Calculated results with some random noise added

[approximate HSE06] α-Al2O3, substitutional Zr on the Al sublattice beside substitutional Ge on the Al sublattice: charge transition level (0/-1) below the conduction band minimum = 1.34 eV
[approximate HSE06] beta-Ga2O3 (C2/m), Si in place of one Ga atom next to an O_i interstitial: binding energy in the neutral charge state = 1.73 eV
[approximate HSE06] monoclinic HfO2 (P21/c), nearest-neighbor pair of S on the O site and Al at a Hf site (remark: a level of Al_Hf–S_O may be missing): binding energy associated with Al_Hf(-1) + S_O(0) → Al_Hf–S_O(-1) = 1.5 eV
[approximate HSE06] hexagonal La2O3 (P-3m1), substitutional Al on the La sublattice next to a Ge atom occupying a La site: pair binding energy (Al_La(0) + Ge_La(+1) → Al_La–Ge_La(+1)) = -0.01 eV
[approximate HSE06] zinc-blende GaAs, Mg_Ga substitution next to Se at an As site: equilibrium binding energy at mid-gap = 0.7 eV
[approximate HSE06] diamond cubic Si, one Se atom in place of a host Si atom immediately neighbouring an extra O atom between lattice sites: +2/+1 charge-state transition energy above the VBM = 0.38 eV
[approximate HSE06] 4H-SiC, Ga on Si's site next to interstitial O: distance of the 0/-1 level below the conduction band = 1.84 eV